These calculated values have been blurred a little, so none is exact.

In approximate r2SCAN+rVV10 with HSE06 band edges, the conduction offset (film less substrate) associated with P63/mmc WSe2(0001) on top of F-43m BP(111)B is about 0.35 eV.
The short answer is that the approximate r2SCAN+rVV10 with HSE06 band edges conduction offset (film less substrate) for P63mc GaN(11-20) on Pnnm RuP2(010) is 1.25 eV.
The approximate r2SCAN+rVV10 with HSE06 band edges result for the conduction offset (film less substrate) of P-43m Cu3NbS4(110) on F-43m GaN(110) is 0.0 eV.
For reference, the approximate r2SCAN+rVV10 with HSE06 band edges conduction offset (film less substrate) for Pn-3m Cu2O(110) on top of I-42m Cu2CdGeTe4(110) is 0.9 eV.
With the approximate r2SCAN+rVV10 with HSE06 band edges functional, the conduction offset (film less substrate) for Pnma SrIn2O4(100) on top of P63/mmc WSe2(0001) works out to about 0.43 eV.
Note that the approximate r2SCAN+rVV10 with HSE06 band edges conduction offset (film less substrate) for Amm2 BaTiO3(100) on P-3m1 Nd2O2Se(01-11) (remark: 4f levels left out) is -1.39 eV.
For reference, the approximate r2SCAN+rVV10 with HSE06 band edges conduction offset (film less substrate) for P-3m1 La2O3(0001) on C2/c Bi2Se3O10(110) is about 1.86 eV.
Turning to I4/mmm Sr3Ti2O7(001) on top of P63/mmc WSe2(0001), the approximate r2SCAN+rVV10 with HSE06 band edges conduction offset (film less substrate) amounts to about 2.4 eV.
The approximate r2SCAN+rVV10 with HSE06 band edges value of the conduction offset (film less substrate) for Cmc21 Si2N2O(100) on top of P63/mmc InGaO3(0001) is 4.8 eV.
Checked the approximate r2SCAN+rVV10 with HSE06 band edges conduction offset (film less substrate) for F-43m BN(110) on top of Pca21 ZrO2(110) and got 2.6 eV.
Modelling Fm-3m SrF2(110) on top of P4mm BaTiO3(110) with approximate r2SCAN+rVV10 with HSE06 band edges, one finds that the conduction offset (film less substrate) is about 2.77 eV.
